Estimated by a model fitted to DFT

compound; space group; system; method; binding energy (positive if they attract) (Al_Ga(0) + S_As(+1) → Al_Ga–S_As(+1)) [eV]
zincblende GaAs; F-43m; Al-S pair (Al_Ga–S_As); ML-predicted HSE06; 0.07